These calculated values have been blurred a little, so none is exact.

With the approximate HSE06+SOC functional, the valence band lineup (Al₀.₈₁₂₅Ga₀.₁₈₇₅N measured from In₀.₃₁₂₅Al₀.₄₃₇₅Ga₀.₂₅N) for the AlₓGa₁₋ₓN (x = 0.8125)/In₀.₃₁₂₅Al₀.₄₃₇₅Ga₀.₂₅N interface (substrate: GaN(0001)) (remark: this method failed a lab check: barrier for holes) works out to about -0.69 eV.
The value we adopt for the approximate dielectric-dependent hybrid+SOC valence band lineup (Ca₀.₅Pb₀.₅Zr₀.₂₅Hf₀.₇₅O₃ measured from SrZrO₃) of the Ca₀.₅Pb₀.₅Zr₀.₂₅Hf₀.₇₅O₃/SrZrO₃ interface (substrate: SrZrO₃(001)) is 1.45 eV.
Checked the approximate HSE06+SOC valence band lineup (In₀.₄₃₇₅Ga₀.₅₆₂₅As measured from In₀.₈₇₅Ga₀.₁₂₅P) for the InₓGa₁₋ₓAs (x = 0.4375)/InₓGa₁₋ₓP (x = 0.875) interface (substrate: InP(001)) and got about 0.2 eV.
Density functional theory with approximate HSE06+SOC puts the valence band lineup (MgSe measured from CdS₀.₆₂₅Se₀.₃₇₅) for the MgSe/CdS₁₋ₓSeₓ (x = 0.375) interface (substrate: MgSe(110)) at -0.38 eV.
Based on approximate HSE06+SOC, the valence band lineup (GaAs₀.₆₂₅P₀.₃₇₅ measured from In₀.₃₁₂₅Al₀.₆₈₇₅As₀.₀₆₂₅P₀.₉₃₇₅) for the GaAs₁₋ₓPₓ (x = 0.375)/In₀.₃₁₂₅Al₀.₆₈₇₅As₀.₀₆₂₅P₀.₉₃₇₅ interface (substrate: GaAs(001)) is estimated at 0.51 eV.
Method: approximate HSE06+SOC; property: valence band lineup (In₀.₆₂₅Al₀.₃₇₅As measured from In₀.₆₂₅Ga₀.₃₇₅As₀.₆₂₅P₀.₃₇₅); structure: the InₓAl₁₋ₓAs (x = 0.625)/In₀.₆₂₅Ga₀.₃₇₅As₀.₆₂₅P₀.₃₇₅ interface (substrate: InP(001)); value: -0.3 eV.
Approximate HSE06+SOC puts the valence band lineup (InAs₀.₄₃₇₅P₀.₅₆₂₅ measured from In₀.₈₁₂₅Al₀.₁₈₇₅P) for the InAs₁₋ₓPₓ (x = 0.5625)/InₓAl₁₋ₓP (x = 0.8125) interface (substrate: InP(110)) at 0.34 eV.
Our approximate HSE06+SOC estimate of the valence band lineup (CdS₀.₁₂₅Se₀.₈₇₅ measured from Cd₀.₈₁₂₅Mg₀.₁₈₇₅Se) for the CdS₁₋ₓSeₓ (x = 0.875)/CdₓMg₁₋ₓSe (x = 0.8125) interface (substrate: ZnTe(001)) is about 0.18 eV.
Note that the approximate HSE06+SOC valence band lineup (Si₀.₈₇₅Sn₀.₁₂₅ measured from Si₀.₃₄₃₇₅Ge₀.₅₆₂₅Sn₀.₀₉₃₇₅) for Si0.875Sn0.125/Si0.34375Ge0.5625Sn0.09375 on Ge(001) is about -0.37 eV.
Going by approximate HSE06+SOC, the valence band lineup (Cd₀.₆₈₇₅Mg₀.₃₁₂₅S measured from MgSe) for Cd0.6875Mg0.3125S/MgSe on MgSe(001) should be about 0.12 eV.
For AlAs0.6875P0.3125/AlAs0.9375P0.0625 on GaAs(001), the valence band lineup (AlAs₀.₆₈₇₅P₀.₃₁₂₅ measured from AlAs₀.₉₃₇₅P₀.₀₆₂₅) at the approximate HSE06+SOC level of theory is -0.18 eV.
